According to ML-DFT-r2SCAN, tetragonal Al₄InCu₃Ca₂ in P-4m2 has an absorption cross section per particle volume (C_abs/V) for a small sphere immersed in water, 400 to 700 nm of 21.1 μm²/μm³. According to ML-r²SCAN+rVV10, triclinic C₂H₃GaP₈O₂ in P-1 has a Debye temperature θD of 340 K.